Machine-learning estimates, not calculations

compound & theory & remark & work of separation per unit area [J m⁻²] \\
\hline
MoSi$_2$(110) on a PtO$_2$(010) substrate & ML-r2SCAN+rVV10 & this method failed a lab check: work of separation & 3.33 \\